Rough figures, taken from calculations and perturbed at random

At the approximate HSE06 level, a nearest-neighbor pair of substitutional nitrogen on the oxygen sublattice and a N_O substitution in polar orthorhombic HfO2 shows a binding energy (positive if they attract) (between neutral defects) of 1.01 eV.

At the approximate r2SCAN level, Hf migration by the interstitial mechanism in CaF2 [Fm-3m] (fluorite-type, charge +4) (remark: 3 of the search's elastic bands or relaxations gave no result, which could hide a lower path; In r2SCAN a form with the displaced host atom further from the guest, or the host further rearranged, lies up to 0.7 eV below the lowest compact form; The r2SCAN search in 324 sites also met a path whose top is at only about 2.3 eV) shows a migration barrier (in all three dimensions) of 2.51 eV.

According to approximate HSE06, a complex of C replacing an O atom and a Hf atom occupying an In site in cubic In2O3 (remark: C_O–Hf_In(+2) has rearranged away from the named sites) has an energy of the +2/0 transition above the valence band top of 2.68 eV.

According to approximate HSE06, the Si_Al substitutional defect next to the B_Al substitutional defect in wurtzite AlN has an energy gain upon B_Al(0) + Si_Al(+1) → B_Al–Si_Al(+1) of -0.25 eV.

At the approximate HSE06 level, the F_O-Ge_Al complex in alpha-Al2O3 [R-3c] shows a defect-pair binding energy for F_O(+1) + Ge_Al(-1) → F_O–Ge_Al(0) of 1.04 eV.

At the approximate HSE06 level, As substituting for Si next to S in place of one C atom in 4H-SiC shows a +3/+2 level, VBM-referenced of 1.68 eV.

According to approximate HSE06, a S_O substitution beside Li on the Zn site in zincite (ZnO) (remark: Li_Zn–S_O(+3) has rearranged away from the named sites; Li_Zn–S_O(+3) may not be converged) has a E(+3/+1) − E_VBM of 0.85 eV.

According to approximate HSE06, In on Si's site next to Se on Si's site in silicon has an energy gain upon In_Si(-1) + Se_Si(+2) → In_Si–Se_Si(+1) of 1.99 eV.

According to approximate HSE06, the first-neighbour pair formed by one F atom in place of a host O atom and F occupying one O site in bixbyite Sc2O3 has a -1/-2 level, VBM-referenced of 5.59 eV.

According to approximate r2SCAN, the Mo interstitial [+2] in wurtzite BeO (unpaired electrons: 2) has an activation energy for migration (within the (0 0 1) plane) of 1.99 eV.

At the approximate r2SCAN level, the interstitial Pd atom, q = +2 in quartz-type GeO2 shows a migration energy (along [0 0 1]) of 0.84 eV.

At the approximate HSE06 level, a complex of F on the O site and an extra, interstitial O atom in hexagonal La2O3 (remark: the host may rearrange around F_O–O_i(0); a level of F_O(0) may be missing) shows a binding energy for all-neutral constituents of 2.12 eV.

At the approximate HSE06 level, substitutional F on the O site in the first coordination shell of the H interstitial in alpha-quartz SiO2 [P3221] shows a 0/-2 thermodynamic level (from VBM) of 6.94 eV.

According to approximate HSE06, a complex of the O vacancy and a vacancy on the Ga sublattice at nearest-neighbour separation in crystalline InGaZnO4, with Ga and Zn ordered in rows has a distance of the 0/-1 level below the conduction band of 1.78 eV.

According to approximate HSE06, the Sr_Hf-V_O pair in HfZrO4 [Pc] (an ordered alloy) has a pair binding energy (Sr_Hf(-2) + v_O(+1) → Sr_Hf–v_O(-1)) of 1.33 eV.

At the approximate r2SCAN level, interstitial Be [+2] in ZrO2 [P21/c] (monoclinic) shows a hopping barrier for long-range diffusion (along [0 0 1]) of 0.04 eV.

At the approximate HSE06 level, the Si monovacancy and P at a site normally held by Ge on neighbouring sites in SiGe, ordered as zinc blende (the real alloy is random) shows a binding energy with pair and constituents neutral of 1.67 eV.

At the approximate r2SCAN level, Re_Cu with a neighbouring V_Cu in Cu [Fm-3m] (fcc) (remark: The lowest form has the vacancy as far from the guest as the definition allows, so they may repel, and be kept together only by the definition) shows a migration barrier (in all three dimensions) of 0.95 eV.

At the approximate HSE06 level, a complex of one Zr atom in place of a host Y atom and Si occupying one Y site at nearest-neighbour separation in bixbyite Y2O3 shows a E(-1/-2) − E_VBM of 5.4 eV.

At the approximate r2SCAN level, N_O with a neighbouring V_O with charge -1 in β-Ga2O3 shows an energy barrier for diffusion (excluding formation) (along [0 1 0]) of 3.74 eV.

According to approximate HSE06, the Te_As-V_Ga complex in CuAu-I ordered InGaAs2 [P-4m2] (an ordered alloy) (remark: v_Ga can rearrange into a lower defect) has a binding energy (positive if they attract) (Te_As(+1) + v_Ga(-3) → Te_As–v_Ga(-2)) of 0.67 eV.

At the approximate HSE06 level, a complex of Al replacing a B atom and an O atom occupying a N site in h-BN [P63/mmc] shows a fixed-charge binding energy (q = -1) of 3.41 eV.